crystal & symmetry & system & method & VBM depth below vacuum [eV] \\
\hline
Sc$_2$TiO$_5$ (scandium titanium oxide) & Cmcm, orthorhombic & (130) face, from the bulk band edges & ML-HSE06 & 7.28 \\